Estimated by a model fitted to DFT

m-HfO2, K–Si complex (KHf–SiHf) / estimated hybrid DFT (HSE06) (remark: shallow levels aren't counted) / donor level (+1/0) above Ev: 0.98 eV
rutile SnO2 (P4_2/mnm, #136), Cu–Sb complex (CuSn–SbSn) / ML-hybrid DFT (HSE06) (remark: shallow levels aren't counted) / double acceptor level (-1/-2) above Ev: 1.88 eV
alpha-quartz SiO2 (P3_221, #154), Al–Zn complex (AlSi–ZnSi) / estimated hybrid DFT (HSE06) (remark: shallow levels aren't counted) / double acceptor level (-1/-2) above Ev: 2.86 eV
4H-SiC (P6_3mc, #186), Ga–Zr complex (GaSi–ZrC) / ML-estimated hybrid DFT (HSE06) (remark: shallow levels aren't counted) / double donor level (+2/+1) above Ev: 0.43 eV